Calculated results with some random noise added

formula & space group & system & theory & remark & result \\
\hline
alpha-Al2O3 & R-3c & C on Al's site next to interstitial H & approximate HSE06 & - & complex binding energy (positive means attraction) for EF = Ev + Eg/2 2.15 eV \\
monoclinic HfO2 & - & Sn_Hf–Ca_Hf complex & approximate HSE06 & the host may rearrange around Ca_Hf–Sn_Hf(0) & transition level (0/2−) above Ev 1.46 eV \\